Crystal	Space group	Theory	Largest shear piezoelectric modulus d [pC/N]
gallium cobalt indium oxide (Ga<sub>2</sub>CoInO<sub>6</sub>)	R3, #146	ML-r2SCAN	7.4